Estimated by a model fitted to DFT

Task: estimate the surrogate HSE06 result for a substitutional vanadium impurity paired with a substitutional In impurity in C (space group Fd-3m, No. 227).
Answer: binding energy (positive if they attract) (In_C(-1) + vanadium_C(-1) → In_C–vanadium_C(-2)) -0.54 eV

Task: estimate the ML-HSE06 result for B on Y's site next to Si on Y's site in cubic Y2O3 (space group Ia-3).
Answer: binding energy (positive if they attract) (between neutral defects) 1.07 eV

Task: estimate the ML-HSE06 result for the In-C pair (In_{Si}–C_{N}) in beta-Si3N4 (space group P6_3/m, No. 176).
Answer: binding energy (positive if they attract) (C_N(+1) + In_Si(+1) → C_N–In_Si(+2)) 1.27 eV

Task: estimate the estimated HSE06 result for Ga on Si's site next to interstitial N in 4H-SiC (space group P63mc).
Answer: binding energy (positive if they attract) (between neutral defects) 1.59 eV

Q: What does ML-predicted HSE06 give for Li on Zn's site next to S on O's site in InGaZnO4 (space group P2/m) (an ordered alloy) (remark: shallow levels aren't counted)?
A: The transition level below conduction band (+1/-1) is 1.29 eV.

Q: What does surrogate r2SCAN give for interstitial Ru diffusion in monoclinic HfO2 (space group P2_1/c, No. 14) (2+ charge state)?
A: The migration barrier is 3.8 eV.

Q: What does surrogate HSE06 give for Sb on Si's site next to interstitial Mn in diamond cubic Si (space group Fd-3m) (remark: shallow levels aren't counted)?
A: The transition level above valence band (+2/+1) is 0.66 eV.

Task: estimate the surrogate HSE06 result for the Sn-Mg pair (Sn_{Zr}–Mg_{Si}) in zircon-type ZrSiO4.
Answer: binding energy (positive if they attract) (Mg_Si(+1) + Sn_Zr(0) → Mg_Si–Sn_Zr(+1)) 0.48 eV